Surrogate-model predictions

estimated r2SCAN+rVV10 gives P-3m1 HfTe2(0001) on P-3m1 PtTe2(0001) a work of separation of 0.39 J m-2.
estimated r2SCAN+rVV10 predicts that D8m pentavanadium trisilicide (100) deposited on tetragonal strontium hydride chloride (001) (remark: this method failed a lab check: work of separation) has a work of separation of 0.67 J m-2.
estimated r2SCAN+rVV10 gives α-Ti3AlC2(0001) deposited on C54 RuAl2(001) (remark: this method failed a lab check: work of separation) a work of separation of 4.19 J m-2.
estimated r2SCAN+rVV10 gives orthorhombic V3B4(001) deposited on layered lithium niobite (0001) (remark: this method failed a lab check: work of separation) a work of separation of 0.76 J m-2.
estimated r2SCAN+rVV10 gives tetragonal bismuth oxychloride (001) deposited on orthorhombic perovskite gadolinium orthogallate (001) a work of separation of 0.56 J m-2.
estimated r2SCAN+rVV10 gives I-4 Zr3Te(110) on Pnma SrRuO3(100) a work of separation of 4.1 J m-2.
estimated r2SCAN+rVV10 predicts that P63/mmc NbSe2(0001) on R-3m PtTe(0001) has a work of separation of 0.43 J m-2.
estimated r2SCAN+rVV10 predicts that tetragonal copper indium sulfide (110) deposited on monoclinic bismuth vanadate (11-1) has a work of separation of 0.55 J m-2.
estimated r2SCAN+rVV10 predicts that tetragonal CuAu(110) deposited on rhombohedral nickel chloride (0001) (remark: this method failed a lab check: work of separation) has a work of separation of 0.36 J m-2.
estimated r2SCAN+rVV10 predicts that tetragonal Bi2OS2(001) deposited on monoclinic zirconium triselenide (001) has a work of separation of 0.32 J m-2.
estimated r2SCAN+rVV10 predicts that orthorhombic V6Si5(010) deposited on high-temperature barium metasilicate (001) (remark: this method failed a lab check: work of separation) has a work of separation of 0.67 J m-2.
estimated r2SCAN+rVV10 predicts that D019 trititanium aluminide (10-10) deposited on face-centered cubic gold(111) has a work of separation of 3.73 J m-2.
estimated r2SCAN+rVV10 gives cubic iron rhodium (100) deposited on cubic Laves phase NdMg2(100) a work of separation of 3.15 J m-2.
estimated r2SCAN+rVV10 gives P63/mmc Zr(10-11) on Pbcn Rh2S3(010) (remark: this method failed a lab check: work of separation) a work of separation of 4.46 J m-2.
estimated r2SCAN+rVV10 predicts that the sodium(110)/Ta-terminated tantalum nitride (10−12) (tungsten carbide structure) interface (remark: this method has passed no lab check, and failed one on pairs that react) has a work of separation of 1.45 J m-2.
estimated r2SCAN+rVV10 gives face-centered cubic palladium(100) deposited on cubic V3Sb(110) a work of separation of 5.35 J m-2.